ML estimates for possibly hypothetical materials (not first-principles results):

With ML-r2SCAN+rVV10, we obtain for C3H9AlF3P [P21/m] a phonon free energy at 1000 K of 17 meV/atom.

Calculations on the rhombohedral RbErO$_2$(0001)/hexagonal yttrium fluorosulfide (0001) interface with ML-r2SCAN+rVV10 yield an interfacial dipole energy of -2.4 eV.